## Cu(AsF6)F (Imma, No. 74), Cu diffusion via vacancies, ion charge: 2, path: the easiest
ML-r2SCAN on a learned potential's paths results
diffusion barrier: 1.38 eV

## MgO (P63mc, No. 186), O diffusion via vacancies, ion charge: -2, path: the easiest
ML-r2SCAN on a learned potential's paths results
diffusion barrier: 1.74 eV

## YbMgHgTe3 (P-4m2, No. 115), Mg hopping between interstitial positions, ion charge: 2, path: the easiest
ML-r2SCAN+rVV10 on a learned potential's paths results
diffusion barrier: 0.58 eV

## MgGeTe2 (R3m), Mg migration by the interstitial mechanism, charge: 2, path: the easiest
ML-r2SCAN+rVV10 on a learned potential's paths results
diffusion barrier: 0.46 eV

## AgCuS (Pnma, No. 62), Ag hopping between interstitial positions, ion charge: 1, path: the easiest
ML-r2SCAN on a learned potential's paths results
diffusion barrier: 0.03 eV

## W3B2 (Fddd, No. 70), B diffusion via vacancies, path: the easiest
ML-r2SCAN on a learned potential's paths results
diffusion barrier: 1.86 eV

## Ba4Pu3O10 (I4/mmm, No. 139), O diffusion via vacancies, ion charge: 1, path: the easiest
ML-HSE06 on a learned potential's paths results
diffusion barrier: 0.58 eV

## Mn2CrTeS2 (Ibam, No. 72), Mn hopping between interstitial positions, ion charge: 1, path: the easiest
ML-HSE06 on a learned potential's paths results
diffusion barrier: 0.75 eV

## Cu2ZrTe2S (C2/m), S migration by the vacancy mechanism, path: the easiest
ML-r2SCAN on a learned potential's paths results
diffusion barrier: 1.71 eV

## PdInGa (F-43m, No. 216), Pd diffusion via vacancies, path: the easiest
ML-r2SCAN on a learned potential's paths results
diffusion barrier: 1.44 eV

## ordered In0.25Ga0.75P (F-43m, No. 216), P diffusion via vacancies, ion charge: -3, path: the easiest
ML-r2SCAN on a learned potential's paths results
diffusion barrier: 1.82 eV

## Sr3Tl(CN2)2F5 (Cm, No. 8), Sr hopping between interstitial positions, ion charge: 2, path: the easiest
ML-HSE06 on a learned potential's paths results
diffusion barrier: 0.83 eV

## Hf3Ga4C6 (R-3m), Ga migration by the interstitial mechanism, path: the easiest
ML-r2SCAN on a learned potential's paths results
diffusion barrier: 0.97 eV

## MgSc2O4 (Pnma), O migration by the vacancy mechanism, charge: -2, path: the easiest
ML-r2SCAN on a learned potential's paths results
diffusion barrier: 0.51 eV

## Au7ScO12 (C2/c, No. 15), O diffusion via vacancies, ion charge: -2, path: the easiest
ML-HSE06 on a learned potential's paths results
diffusion barrier: 1.27 eV

## NaInS2 (I-42d), Na migration by the vacancy mechanism, charge: 1, path: the easiest
ML-r2SCAN on a learned potential's paths results
diffusion barrier: 0.41 eV